ML estimates for possibly hypothetical materials (not first-principles results).

## Ac<sub>2</sub>H<sub>2</sub>OS (space group P-3m1, no. 164)
ML-r2SCAN results
electron effective mass in the ab plane: 0.59 m0